Q: What does ML-r2SCAN+rVV10 give for a cubic TiN (100)/kesterite Cu2ZnGeTe4 (100) stack, lattice match 2 (remark: this method failed a lab check)?
A: The work of separation per unit area is 0.7 J m-2.

Task: estimate the ML-r2SCAN+rVV10 result for a D03 Fe3Al (111)/cubic KMgF3 (110) stack (remark: this method failed a lab check).
Answer: work of separation per unit area 0.8 J m-2